Estimates, from a fitted model

For each compound: ML-estimated volume per atom [Å³/atom]; ML-estimated thermal conductivity [W/(m K)]; ML-estimated Young's modulus [GPa]; ML-estimated bulk modulus [gigapascals]; ML-estimated formation enthalpy [eV/atom]
YAsS = 20.4 3.4 130 94 -1.72
Cs7Sr4N45 = 17.98 1.3 27.4 24.3 -0.03
AgAs10.8Sb1.2P4S12Cl = 26.0 0.9 25.1 18.3 -0.19
In0.17Ga0.83N = 12.07 28 243 179 -0.60
Nb8O34P4SiTl4 = 14.29 1.6 122 81 -2.56
Mn1.6Y0.4VGa [Fm-3m] = 15.27 7.8 169 110 -0.32
Ti5Fe2 = 15.09 11 132 134 -0.14
DyHSeO5 = 12.13 1.8 91 77 -1.97